Surrogate-model predictions

formula; theory; remark; work of separation [J/m²]
Ta2Se(001) on top of CsN3(101); ML-estimated r2SCAN+rVV10; this method failed a lab check: work of separation; 0.2